Calculated results with some random noise added

{"formula": "m-HfO₂", "case": "complex formed by an O vacancy and Zr replacing Hf", "xc": "approximate HSE06 hybrid DFT", "transition level above valence band (+2/+1) [eV]": 3.78}
{"formula": "monoclinic Ga₂O₃", "case": "complex formed by Zn replacing Ga and Ca replacing Ga", "xc": "approximate HSE06 hybrid DFT", "transition level above valence band (-1/-2) [eV]": 1.24}
{"formula": "α-Al₂O₃", "sg": "R3̄c, No. 167", "case": "complex formed by La replacing Al and F replacing O", "xc": "approximate HSE06 hybrid DFT", "transition level above valence band (+2/+1) [eV]": 0.37}
{"formula": "zinc-blende ZnS", "sg": "F4̄3m, No. 216", "case": "complex formed by a Zn vacancy and a S vacancy", "xc": "approximate HSE06 hybrid DFT", "transition level above valence band (0/-2) [eV]": 2.22}
{"formula": "4H-SiC", "sg": "P63mc", "case": "B on Si's site next to Be on Si's site", "xc": "approximate HSE06 hybrid DFT", "transition level above valence band (-1/-2) [eV]": 0.95}
{"formula": "monoclinic ZrO₂", "sg": "P2₁/c, No. 14", "case": "Ti replacing Zr", "xc": "approximate HSE06 hybrid DFT", "transition level above valence band (0/-1) [eV]": 3.38}
{"formula": "GaAs", "case": "complex formed by In replacing Ga and an As-on-Ga antisite", "xc": "approximate HSE06 hybrid DFT", "transition level above valence band (+2/+1) [eV]": 0.22}
{"formula": "GaN", "case": "F replacing N", "xc": "approximate HSE06 hybrid DFT", "transition level above valence band (+2/0) [eV]": 2.94}
{"formula": "alpha-quartz SiO2", "sg": "P3221", "case": "C on Si's site next to C on Si's site", "xc": "approximate HSE06 hybrid DFT", "remark": "C_Si–C_Si(0) may not be converged", "transition level above valence band (+1/0) [eV]": 2.68}
{"formula": "HfZrO₄", "sg": "Pc, No. 7", "case": "complex formed by an O vacancy and C replacing O, long-range-ordered alloy", "xc": "approximate HSE06 hybrid DFT", "transition level above valence band (+3/+2) [eV]": 2.29}
{"formula": "AlN", "case": "complex formed by Zn replacing Al and O replacing N", "xc": "approximate HSE06 hybrid DFT", "remark": "at or just beyond a band edge in HSE06", "transition level above valence band (0/-2) [eV]": 5.96}
{"formula": "C-type Sc₂O₃", "case": "complex formed by H at an interstitial site and a Sc vacancy", "xc": "approximate HSE06 hybrid DFT", "transition level above valence band (-2/-4) [eV]": 4.88}
{"formula": "tetragonal GeO₂", "case": "complex formed by a Ge vacancy and Si replacing Ge", "xc": "approximate HSE06 hybrid DFT", "remark": "the host may rearrange around Si_Ge–v_Ge(0); Si_Ge–v_Ge can rearrange into a lower defect", "transition level above valence band (0/-2) [eV]": 1.79}
{"formula": "ZnO", "case": "complex formed by Sn replacing Zn and Mg replacing Zn", "xc": "approximate HSE06 hybrid DFT", "transition level above valence band (+2/+1) [eV]": 2.2}
{"formula": "β-Si₃N₄", "case": "complex formed by H at an interstitial site and O replacing N", "xc": "approximate HSE06 hybrid DFT", "remark": "the host may rearrange around O_N–H_i(0)", "transition level above valence band (+2/0) [eV]": 1.21}
{"formula": "Si", "case": "complex formed by Fe at an interstitial site and Au on a lattice site", "xc": "approximate HSE06 hybrid DFT", "transition level above valence band (+1/0) [eV]": 0.54}
{"formula": "rhombohedral LaAlO₃", "case": "complex formed by Sr replacing La and N replacing O", "xc": "approximate HSE06 hybrid DFT", "remark": "the host may rearrange around N_O–Sr_La(+1)", "transition level above valence band (+2/+1) [eV]": 1.69}
{"formula": "cubic diamond (C)", "case": "complex formed by Mg on a lattice site and As on a lattice site", "xc": "approximate HSE06 hybrid DFT", "transition level above valence band (+1/0) [eV]": 2.33}
{"formula": "zinc-blende InP", "sg": "F-43m", "case": "P on In's site", "xc": "approximate HSE06 hybrid DFT", "transition level above valence band (+2/+1) [eV]": 1.11}
{"formula": "cubic BAs", "sg": "F-43m", "case": "Be on B's site next to Si on As's site", "xc": "approximate HSE06 hybrid DFT", "transition level above valence band (0/-1) [eV]": 0.21}
{"formula": "C-type Y₂O₃", "case": "complex formed by an O vacancy and F replacing O", "xc": "approximate HSE06 hybrid DFT", "remark": "F_O–v_O(-1) has rearranged away from the named sites", "transition level above valence band (-1/-2) [eV]": 5.27}